| crystal | space group | theory | refractive index for 589 nm light polarised normal to the c axis |
|---|---|---|---|
| IrMgCa3O6 | No. 167 | ML-r²SCAN shifted to the HSE06 gap | 1.51 |
| CaAs2O6 | No. 193 | ML-r²SCAN shifted to the HSE06 gap | 1.83 |
| ordered Ca2Ge0.5Si0.5 | No. 123 | ML-r²SCAN shifted to the HSE06 gap | 4.13 |
| Ca2MgC3O9 | No. 165 | ML-r²SCAN shifted to the HSE06 gap | 1.69 |
| ordered LiGa0.5Al0.5O2 | No. 82 | ML-r²SCAN shifted to the HSE06 gap | 1.69 |
| C5H9O2N | No. 107 | ML-r²SCAN shifted to the HSE06 gap | 1.57 |
| Li4Fe4GeSbO12 | P-3 | ML-r²SCAN+U shifted to the HSE06 gap | 2.13 |
| KTmTe2 | No. 164 | ML-r²SCAN+rVV10 shifted to the HSE06 gap | 2.87 |
| TiZr2Sr3F18 | No. 166 | ML-r²SCAN shifted to the HSE06 gap | 1.54 |
| MgNa2Si | No. 194 | ML-r²SCAN shifted to the HSE06 gap | 4.12 |
| Tl5BrF4 | No. 166 | ML-r²SCAN+rVV10 shifted to the HSE06 gap | 2.27 |
| TiLu4Se7 | No. 164 | ML-r²SCAN+rVV10 shifted to the HSE06 gap | 2.80 |